junction between CaHfxSn1−xO3 (x = 0.25) and SrSnO3, coherently strained to (001)-oriented CaHfO3 | an ML model of a dielectric-dependent hybrid + spin-orbit coupling (remark: this method failed a lab check) | barrier height for holes going from the first layer to the second layer 0.0 eV
film of Ta(100) [Im-3m] on RuSb2(110) [Pnnm] | ML-r²SCAN+rVV10 with HSE06 band edges (remark: this method failed a lab check) | n-type Schottky barrier height 0.0 eV
K3LiZn2H8 [P-3m1, #164] | ML-r2SCAN | conduction-band effective mass 0.6 m0
V9Cu3Ag4(001) surface [P4mm, #99] | ML-r2SCAN | surface energy per unit area 1.0 J/m2
CaS(100) [Fm-3m] on top of CuGaS2(101) [I-42d] | ML-r²SCAN+rVV10 with HSE06 band edges | barrier height for holes going from the film to the substrate -0.7 eV
BiMg2GaO6 [R3, #146] | ML-r2SCAN | estimated band-gap energy 1.8 eV
amorphous Ge9As11Se51S29 | ML-r²SCAN+rVV10 (remark: a learned potential made the glass) | energy of formation from the elements 0.0 eV atom⁻¹
Pd2RhTe6 [P-31m, #162] | ML-r2SCAN | plasma frequency 4.4 eV
Sm2BeGa2O7 [P-421m], (101) surface | ML-r²SCAN+rVV10 (remark: 4f levels left out) | valence band maximum below the vacuum level 6.1 eV
junction between AlxGa1−xAs (x = 0.875) and GaAs1−xPx (x = 0.1875), coherently strained to (001)-oriented AlAs0.375P0.625 | ML-HSE06 + spin-orbit coupling (remark: this method failed a lab check) | barrier height for electrons going from the first layer to the second layer 0.3 eV
ZnIn2 [I4/mcm, #140] | ML-r2SCAN | intrinsic resistivity at 300 K 12 uOhm cm
ordered SrZn0.2Mg0.8 [P4/mmm, #123] | ML-r2SCAN | bulk elastic modulus 21 GPa
Fm-3m K2O(111) on P-3m1 ZrS2(0001) | ML-r²SCAN+rVV10 with HSE06 band edges | barrier height for holes going from the film to the substrate 0.7 eV
SrCa3CdO5(100) surface [P2_13, #198], from the bulk band edges | ML-HSE06 | valence band maximum below the vacuum level 4.8 eV
KPF4 [I4/mcm, #140], P-on-K antisite | ML-HSE06 (remark: further charges may be stable) | (+/0) level relative to the valence band maximum 3.1 eV
Li3TaS4(010) surface [C2/c, #15] | ML-r²SCAN+rVV10 | valence band maximum below the vacuum level 6.1 eV
HfWRe2N6 [Cmcm, #63] | ML-HSE06 | estimated band-gap energy 0.5 eV
film of Pd3B(010) [Pnma] on BaH2(100) [Pnma] | ML-r²SCAN+rVV10 with HSE06 band edges (remark: this method failed a lab check) | n-type Schottky barrier height 1.6 eV
double-layer SiP | ML-r²SCAN+rVV10 (remark: this method failed a lab check) | separation work 0.25 J/m2
Cs3Ga3C16 [P6/mmm], (11-20) surface | ML-r2SCAN | electron work function 2.7 eV
SrLu2O4 [Cmcm], O migration by the vacancy mechanism, charge: -2, path: the easiest | ML-HSE06 on a learned potential's paths | diffusion barrier 1.3 eV
Ti3Al9V10Mo2 [C2/m, #12] | ML-r2SCAN | formation energy per atom -0.3 eV atom⁻¹
Au5Pd10Al16 [F-43m, #216] | ML-r2SCAN | plasma frequency 5.0 eV
C5H2F4N2(10-1) surface [P2_1/c, #14], from the bulk band edges | ML-r2SCAN | valence band maximum below the vacuum level 6.9 eV